Estimates for ideal, clean interfaces

{"compound": "cubic PbTe(100) on orthorhombic Te₂SO₇(010)", "method": "ML-estimated r2SCAN+rVV10", "work of interfacial separation [J m-2]": 0.16}
{"compound": "antiperovskite Sr₃BiN(110) on cubic CuI(110)", "method": "ML-estimated r2SCAN+rVV10", "work of interfacial separation [J m-2]": 0.56}
{"compound": "Fm-3m K2Se(110) on Cmce BaSiN2(010)", "method": "ML-estimated r2SCAN+rVV10", "work of interfacial separation [J m-2]": 0.48}
{"compound": "rock-salt CdO(100) on tetragonal SnO₂(110)", "method": "ML-estimated r2SCAN+rVV10", "work of interfacial separation [J m-2]": 1.59}